Rough figures, taken from calculations and perturbed at random

cubic diamond (carbon), aluminum on a lattice site complexed with boron on a lattice site by approximate HSE06 → E<sub>bind</sub> (neutral defects, energy released on pairing) 2.36 eV
β-gallium(III) oxide, substitutional sulfur impurity at the oxygen site complexed with hydrogen in an interstitial position by approximate HSE06 → E<sub>bind</sub> (S<sub>O</sub><sup>0</sup> + H<sub>i</sub><sup>1+</sup> → (S<sub>O</sub>-H<sub>i</sub>)<sup>1+</sup>, energy released on pairing) 0.1 eV
ordered Hf<sub>0.5</sub>Zr<sub>0.5</sub>O<sub>2</sub> in Pc, substitutional gallium impurity at the hafnium site complexed with a substitutional titanium impurity at the hafnium site, ordered alloy structure by approximate HSE06 → E<sub>bind</sub> (Ga<sub>Hf</sub><sup>1-</sup> + Ti<sub>Hf</sub><sup>0</sup> → (Ga<sub>Hf</sub>-Ti<sub>Hf</sub>)<sup>1-</sup>, energy released on pairing) -0.11 eV
zinc-blende aluminum arsenide, substitutional oxygen impurity at the arsenic site complexed with an arsenic vacancy by approximate HSE06 (remark: the host may rearrange around O_As–v_As(+1); O_As–v_As can rearrange into a lower defect) → E<sub>bind</sub> (O<sub>As</sub><sup>1+</sup> + V<sub>As</sub><sup>0</sup> → (O<sub>As</sub>-V<sub>As</sub>)<sup>1+</sup>, energy released on pairing) 1.61 eV
4H-silicon carbide, substitutional chlorine impurity at the carbon site complexed with a silicon vacancy by approximate HSE06 (remark: v_Si can rearrange into a lower defect) → E<sub>bind</sub> (Cl<sub>C</sub><sup>2+</sup> + V<sub>Si</sub><sup>1-</sup> → (Cl<sub>C</sub>-V<sub>Si</sub>)<sup>1+</sup>, energy released on pairing) 5.71 eV
hexagonal gallium(III) nitride, substitutional phosphorus impurity at the nitrogen site complexed with a substitutional tin impurity at the gallium site by approximate HSE06 → E<sub>bind</sub> (neutral defects, energy released on pairing) 0.2 eV
wurtzite zinc(II) oxide in P6<sub>3</sub>mc, substitutional tin impurity at the zinc site complexed with a substitutional tin impurity at the zinc site by approximate HSE06 → E<sub>bind</sub> (neutral defects, energy released on pairing) -0.21 eV
2H-MoS2 in P63/mmc, O on S's site next to Ti on Mo's site by approximate HSE06 → E<sub>bind</sub> (O<sub>S</sub><sup>0</sup> + Ti<sub>Mo</sub><sup>2-</sup> → (O<sub>S</sub>-Ti<sub>Mo</sub>)<sup>2-</sup>, energy released on pairing) 0.25 eV
zinc-blende GaAs in F-43m, vacancy of As next to interstitial H by approximate HSE06 (remark: v_As–H_i can rearrange into a lower defect; v_As can rearrange into a lower defect) → E<sub>bind</sub> (V<sub>As</sub><sup>1+</sup> + H<sub>i</sub><sup>1+</sup> → (V<sub>As</sub>-H<sub>i</sub>)<sup>2+</sup>, energy released on pairing) 1.74 eV
β-silicon nitride, nitrogen vacancy complexed with hydrogen in an interstitial position by approximate HSE06 → E<sub>bind</sub> (E<sub>F</sub> at the CBM, energy released on pairing) 0.25 eV
diamond cubic Si in Fd-3m, N on Si's site next to S on Si's site by approximate HSE06 → E<sub>bind</sub> (neutral defects, energy released on pairing) 2.82 eV
cubic gallium(III) phosphide, substitutional cadmium impurity at the gallium site complexed with a phosphorus vacancy by approximate HSE06 (remark: v_P(-3) can rearrange into a lower defect; v_P can rearrange into a lower defect; a lower state of v_P(-3) may be missing) → E<sub>bind</sub> (E<sub>F</sub> at the CBM, energy released on pairing) 0.68 eV
monoclinic zirconium dioxide, substitutional carbon impurity at the oxygen site complexed with a substitutional magnesium impurity at the zirconium site by approximate HSE06 → E<sub>bind</sub> (C<sub>O</sub><sup>2-</sup> + Mg<sub>Zr</sub><sup>2-</sup> → (C<sub>O</sub>-Mg<sub>Zr</sub>)<sup>4-</sup>, energy released on pairing) -1.22 eV
alpha-aluminum oxide in R-3c, substitutional zirconium impurity at the aluminum site complexed with hydrogen in an interstitial position by approximate HSE06 → E<sub>bind</sub> (Zr<sub>Al</sub><sup>0</sup> + H<sub>i</sub><sup>1-</sup> → (Zr<sub>Al</sub>-H<sub>i</sub>)<sup>1-</sup>, energy released on pairing) 1.24 eV
baddeleyite-type hafnia, substitutional carbon impurity at the oxygen site complexed with a substitutional tungsten impurity at the hafnium site by approximate HSE06 (remark: some electrons of C_O–W_Hf(-4) may be the host's own; C_O–W_Hf can rearrange into a lower defect; some electrons of W_Hf(-3) may be the host's own) → E<sub>bind</sub> (E<sub>F</sub> at the CBM, energy released on pairing) -0.4 eV
zinc-blende Si<sub>0.5</sub>Ge<sub>0.5</sub> in F-43m, silicon vacancy complexed with hydrogen in an interstitial position, ordered alloy structure by approximate HSE06 → E<sub>bind</sub> (V<sub>Si</sub><sup>1-</sup> + H<sub>i</sub><sup>1-</sup> → (V<sub>Si</sub>-H<sub>i</sub>)<sup>2-</sup>, energy released on pairing) 1.51 eV
cubic yttria, substitutional germanium impurity at the yttrium site complexed with a substitutional nitrogen impurity at the oxygen site by approximate HSE06 → E<sub>bind</sub> (Ge<sub>Y</sub><sup>1-</sup> + N<sub>O</sub><sup>1-</sup> → (Ge<sub>Y</sub>-N<sub>O</sub>)<sup>2-</sup>, energy released on pairing) 0.6 eV
zinc-blende gallium antimonide, substitutional zinc impurity at the gallium site complexed with a gallium vacancy by approximate HSE06 → E<sub>bind</sub> (Zn<sub>Ga</sub><sup>1-</sup> + V<sub>Ga</sub><sup>2-</sup> → (Zn<sub>Ga</sub>-V<sub>Ga</sub>)<sup>3-</sup>, energy released on pairing) -0.1 eV
alpha-quartz silicon dioxide in P3<sub>2</sub>21, silicon vacancy complexed with lithium in an interstitial position by approximate HSE06 (remark: the host may rearrange around v_Si–Li_i(-1)) → E<sub>bind</sub> (E<sub>F</sub> at midgap, energy released on pairing) 3.23 eV
hexagonal lanthana in P-3m1, substitutional zirconium impurity at the lanthanum site complexed with an oxygen vacancy by approximate HSE06 (remark: a level of Zr_La(0) may be missing) → E<sub>bind</sub> (neutral defects, energy released on pairing) 0.38 eV
wurtzite AlN in P63mc, Mg on Al's site next to S on N's site by approximate HSE06 → E<sub>bind</sub> (neutral defects, energy released on pairing) 5.6 eV
rutile stannic oxide in P4<sub>2</sub>/mnm, substitutional gallium impurity at the tin site complexed with an oxygen vacancy by approximate HSE06 → E<sub>bind</sub> (Ga<sub>Sn</sub><sup>1-</sup> + V<sub>O</sub><sup>2+</sup> → (Ga<sub>Sn</sub>-V<sub>O</sub>)<sup>1+</sup>, energy released on pairing) 1.1 eV
bixbyite In2O3 in Ia-3, Al on In's site next to Al on In's site by approximate HSE06 → E<sub>bind</sub> (Al<sub>In</sub><sup>0</sup> + Al<sub>In</sub><sup>1+</sup> → (Al<sub>In</sub>-Al<sub>In</sub>)<sup>1+</sup>, energy released on pairing) -0.12 eV
zinc-blende ZnS in F-43m, Na on Zn's site next to interstitial H by approximate HSE06 → E<sub>bind</sub> (E<sub>F</sub> at midgap, energy released on pairing) 0.99 eV
zircon (ZrSiO<sub>4</sub>), substitutional phosphorus impurity at the silicon site complexed with a zirconium vacancy by approximate HSE06 (remark: the host may rearrange around P_Si–v_Zr(+1); P_Si–v_Zr can rearrange into a lower defect; the host may rearrange around v_Zr(0)) → E<sub>bind</sub> (P<sub>Si</sub><sup>1+</sup> + V<sub>Zr</sub><sup>0</sup> → (P<sub>Si</sub>-V<sub>Zr</sub>)<sup>1+</sup>, energy released on pairing) 0.23 eV
sinoite (disilicon dinitride oxide), oxygen vacancy complexed with a silicon vacancy by approximate HSE06 (remark: the host may rearrange around v_Si(-2); v_Si can rearrange into a lower defect) → E<sub>bind</sub> (V<sub>O</sub><sup>0</sup> + V<sub>Si</sub><sup>2-</sup> → (V<sub>O</sub>-V<sub>Si</sub>)<sup>2-</sup>, energy released on pairing) 2.65 eV